Machine-learning estimates for real and hypothetical materials.

Q: What does ML-r²SCAN give for Zr8O2N3 (C2/m)?
A: The energy of formation is -1.79 eV/atom.

Q: What does ML-r²SCAN give for SrLaIr2Ga4 (Amm2)?
A: The energy of formation is -0.70 eV/atom.

Q: What does an ML model of a dielectric-dependent hybrid + SOC give for the Ag0.5K0.5NbO3/KTaO3 heterojunction grown on KNbO3(001) (remark: this method failed a lab check)?
A: The hole barrier from the first layer into the second is 0.46 eV.

Q: What does ML-r²SCAN with HSE06 band edges give for ScIn3 deposited on 4H-SiC (0001) (remark: this method failed a lab check)?
A: The electron barrier is 1.23 eV.